Estimates for ideal, clean interfaces

According to estimated r2SCAN+rVV10, Pm-3m HoTl(111) on P-3m1 Ta2C(0001) has a work of separation W$_{sep}$ of 3.16 J m⁻².

At the estimated r2SCAN+rVV10 level, NiS (11$\bar{2}$0) with a NbRu (110) overlayer shows a work of separation W$_{sep}$ of 3.32 J m⁻².

According to estimated r2SCAN+rVV10, LaCuOS (102) with a BaWO$_4$ (001) overlayer has a work of separation W$_{sep}$ of 0.86 J m⁻².

According to estimated r2SCAN+rVV10, CeO$_2$ (111) with a Si (111) overlayer has a work of separation W$_{sep}$ of 3.03 J m⁻².

According to estimated r2SCAN+rVV10, In (101) on top of NaCl (110) (rock salt type) (remark: this method failed a lab check: a work of adhesion's change between two substrates) has a work of separation W$_{sep}$ of 0.34 J m⁻².

According to estimated r2SCAN+rVV10, TaIr$_3$ (100) with a Pd (110) overlayer has a work of separation W$_{sep}$ of 5.05 J m⁻².

At the estimated r2SCAN+rVV10 level, Ag$_3$AsS$_4$ (010) with a Ta (110) overlayer (remark: this method failed a lab check: work of separation) shows a work of separation W$_{sep}$ of 3.51 J m⁻².

According to estimated r2SCAN+rVV10, Mo$_3$B$_2$ (100) with a Ta$_3$B$_2$ (100) overlayer has a work of separation W$_{sep}$ of 7.57 J m⁻².